Machine-learning estimates, not calculations

We ran estimated r2SCAN+rVV10 on Pt(001) on V-ended V3Si(001) (A15 structure) (remark: this method has passed no lab check, and failed one on pairs that react) and found that its work of separation is 5.9 J/m^2.